formula; symmetry; case; theory; remark; result
TaNb6Al; R-3m; -; ML-DFT (r2SCAN); -; ħω_p 4.39 eV
YC2/BeTe(110); -; -; ML-r2SCAN with HSE06 band edges; this method failed a lab check; barrier height ΦBn 1.41 eV
Zr5Al3BC4S; P2/m; -; ML-r2SCAN+rVV10; -; B0 162 GPa
Mo3Ga/ZnS(001); -; -; ML-DFT (r2SCAN); -; energy per unit interface area 1.44 J/m^2
amorphous SiO2/HfO2 gate stack with 75% Zr–25% Dy oxide dipole layer; -; -; ML-DFT (r2SCAN); "a learned potential made the glass; this method failed a lab check; the HfO2 is largely crystalline"; gate threshold voltage shift -0.156 V
melt-quenched amorphous Bi44As39Ge17; -; -; ML-r2SCAN+rVV10; a learned potential made the glass; mass density 6.70 g/cm³
KNa2YSi6O15; Imma; -; ML-DFT-PBEsol; -; estimated energy band gap 4.71 eV
NbS4; C2/c; (021) surface, from the bulk band edges; ML-r2SCAN+rVV10; -; ionization potential (IP) 4.77 eV
MgNiZrO4; Pnma; -; ML-r2SCAN+U; without LO-TO splitting; highest optical phonon frequency at Γ 728 cm⁻¹
ZrBi/β-Ga2O3(100); -; -; ML-r2SCAN with HSE06 band edges; this method failed a lab check; barrier height ΦBn 0.03 eV
amorphous Al68As27Ti5 oxide; -; -; ML-DFT (r2SCAN); a learned potential made the glass; estimated energy gap including band tails 3.45 eV
(110)-oriented Bi4S5 surface; I4/m; -; ML-r2SCAN+rVV10; -; work function 4.12 eV
BL PdTeSe; -; -; ML-r2SCAN+rVV10; this method failed a lab check; reversible work of separation per unit interface area 0.597 J/m^2
ScF3(110) with an AuSn(0001) overlayer, coincidence cell 3; -; -; ML-r2SCAN+rVV10; this method failed a lab check; work of separation (WoS) 0.31 J/m^2
VB2/Ge(110); -; -; ML-r2SCAN with HSE06 band edges; this method failed a lab check; barrier height ΦBn 0.51 eV
(103)-oriented MnCoSn surface; P4mm; -; ML-DFT (r2SCAN); -; surface energy per unit area 1.15 J/m^2
Pd2Si/6H-SiC(0001); -; -; ML-r2SCAN with HSE06 band edges; this method failed a lab check; barrier height ΦBn 1.39 eV
In20Bi6Te3As9S2; P6_3mc; neutral indium-site vacancy, In-rich; ML-r2SCAN+rVV10; -; ΔEf 0.97 eV
amorphous Zn47Se39Ge7Zr7 oxide; -; -; ML-r2SCAN with HSE06's shift; "a learned potential made the glass; this method failed a lab check"; estimated optical band gap Eg from the Tauc plot 4.23 eV
Hf5Si3/In2AsP(110); -; -; ML-DFT (r2SCAN); -; energy per unit interface area 0.29 J/m^2
interface of GaAs with Al0.5In0.5P, coherently strained to (110)-oriented Si0.75Ge0.25; -; -; ML-HSE06 + SOC; this method failed a lab check; valence-band offset (first layer minus the second layer) 0.78 eV
fcc arsenic; -; Mo at infinite dilution; ML-DFT (r2SCAN); -; E_sol relative to the pure solute element 0.58 eV
WB on 4H-SiC(000-1); -; -; ML-DFT (r2SCAN); -; energy per unit interface area 2.41 J/m^2
amorphous Pr0.9Ti0.1O0.94N0.4 on GaN; -; -; ML-r2SCAN with hybrid band edges; "a learned potential made the glass; this method failed a lab check; 4f levels left out"; conduction band offset (insulator relative to the semiconductor) 0.72 eV
Cr3Si7C3O29; I-42m; oxygen-site vacancy; ML-r2SCAN with HSE06 band edges; further charges may be stable; (0/−1) thermodynamic transition level above the valence band edge 3.60 eV
Cu2SiSe3; Cc; substitutional phosphorus on the silicon site; ML-DD-RSH-CAM; further charges may be stable; (0/−1) thermodynamic transition level above the valence band edge 0.92 eV
Nb9Ge2Se6S12N; P6_322; -; ML-DFT (r2SCAN); -; B0 52 GPa
SrScAgSeS2; Cmcm; -; ML-hybrid DFT (HSE06); -; electronic contribution to the dielectric constant 6.43
CaRu2Ta2; I4/mmm; -; ML-DFT (r2SCAN); -; E_form -0.21 eV atom⁻¹
ScAl2N3; Pnma; paired Sc-on-Al and Al-on-Sc antisites, charge: 0; ML-DFT (r2SCAN); -; site-exchange energy for two neighboring atoms 0.87 eV
ordered Mg0.5Zn0.5Se2; P2_1/c; paired Mg-on-Zn and Zn-on-Mg antisites, charge: 0; ML-r2SCAN+rVV10; -; site-exchange energy for two neighboring atoms 0.11 eV
Ba2PdGa8; P4/mmm; (113) surface; ML-DFT (r2SCAN); -; surface energy per unit area 0.52 J/m^2